Estimates for ideal, clean interfaces

Formula	Functional	Remark	Work of separation [J/m²]
trigonal La<sub>2</sub>O<sub>2</sub>S(0001) deposited on cubic K<sub>2</sub>SnCl<sub>6</sub>(110)	ML-r²SCAN+rVV10	-	0.22
Pm-3m TbZn(100) on Pnma MoGe2(101)	ML-r²SCAN+rVV10	-	3.58
cubic LaZn(110) deposited on tetragonal SrGa<sub>4</sub>(112)	ML-r²SCAN+rVV10	-	1.74
cubic CoGa(110) deposited on cubic Si(100)	ML-r²SCAN+rVV10	this method failed a lab check: work of separation	2.93
monoclinic LaTaO<sub>4</sub>(001) deposited on cubic GaSb(110)	ML-r²SCAN+rVV10	-	0.45
P4/mmm TaRu(111) on P4/mmm NbRu(111)	ML-r²SCAN+rVV10	-	6.15
bcc Li(110) deposited on HfO<sub>2</sub>(010) (Pbca)	ML-r²SCAN+rVV10	this method failed a lab check: work of separation	1.9
Sr-ended SrMoO<sub>3</sub>(001)/Cu<sub>3</sub>Au(111) interface	ML-r²SCAN+rVV10	this method has passed no lab check, and failed one on pairs that react	1.27
orthorhombic ZrGe<sub>2</sub>(010) deposited on tetragonal InGaSb<sub>2</sub>(100) [zincblende (110)]	ML-r²SCAN+rVV10	this method failed a lab check: work of separation	1.32
rhombohedral PdCoO<sub>2</sub>(01-15) deposited on rhombohedral ZnGeO<sub>3</sub>(0001)	ML-r²SCAN+rVV10	this method failed a lab check: work of separation	1.17
tetragonal W<sub>5</sub>Si<sub>3</sub>(110) deposited on tetragonal Ta<sub>5</sub>Si<sub>3</sub>(110)	ML-r²SCAN+rVV10	-	5.82
Pm-3m TiTc(110) on Im-3m Mo(110)	ML-r²SCAN+rVV10	-	6.38